Formula  Space group  Theory  Absorption threshold for vertical transitions at α = 10 μm⁻¹ [eV]
BiAs2Te4  P1, triclinic  ML-r2SCAN+rVV10 shifted to the HSE06 gap  1.29
BaGe2PN5  P212121, orthorhombic  ML-r2SCAN+rVV10 shifted to the HSE06 gap  5.13
Rb3ScU2O9  P-3m1  ML-r2SCAN shifted to the HSE06 gap+SOC  4.22
AlCaSiH  P3m1, trigonal  ML-r2SCAN shifted to the HSE06 gap  2.17
ordered CrPoCl0.5Br0.5  Cm, monoclinic  ML-r2SCAN+rVV10 shifted to the HSE06 gap  1.66
C7K7ClO2S  P21/c, monoclinic  ML-r2SCAN+rVV10 shifted to the HSE06 gap  4.24
Ru3Ni3Cr4Th3Sr3O28  P-1, triclinic  ML-r2SCAN+U shifted to the HSE06 gap  1.99
Ti5Pb5O13  R3, rhombohedral  ML-r2SCAN+U shifted to the HSE06 gap  1.53
RuK4O4  I4/m, tetragonal  ML-r2SCAN shifted to the HSE06 gap  3.03
ScHfPt2SnBi  P-4m2  ML-r2SCAN shifted to the HSE06 gap  1.68
SrAuSc2O8  P-1  ML-r2SCAN+U shifted to the HSE06 gap  2.29
ThGaInBr6  P-31c, trigonal  ML-r2SCAN+rVV10 shifted to the HSE06 gap  4.17
Pb2SrP2  R-3m, rhombohedral  ML-r2SCAN+rVV10 shifted to the HSE06 gap  1.88
Cs6SrCl8  R-3  ML-r2SCAN shifted to the HSE06 gap+SOC  6.68
potassium hexafluoroplumbate  P-3m1, trigonal  ML-r2SCAN shifted to the HSE06 gap  6.13
BeLi2I4  I-42m, tetragonal  ML-r2SCAN shifted to the HSE06 gap+SOC  5.68
Ga3In5TlNaCl16  C2, monoclinic  ML-r2SCAN+rVV10 shifted to the HSE06 gap  4.22
Sn2MgCl6  P21/c, monoclinic  ML-r2SCAN shifted to the HSE06 gap  4.77
C7H12O10MoSr  Cc, monoclinic  ML-r2SCAN+rVV10 shifted to the HSE06 gap  4.44
CaK2PuCl8  P2/m  ML-r2SCAN+rVV10 shifted to the HSE06 gap  3.75
CeCs2B5H20  P1, triclinic  ML-r2SCAN shifted to the HSE06 gap  7.84
Li2CsBSe3  Pnma, orthorhombic  ML-r2SCAN shifted to the HSE06 gap  4.14
WCs3F7  P4/mbm, tetragonal  ML-r2SCAN+U shifted to the HSE06 gap  6.40
TiUNa2N4  P2/m, monoclinic  ML-r2SCAN shifted to the HSE06 gap  2.69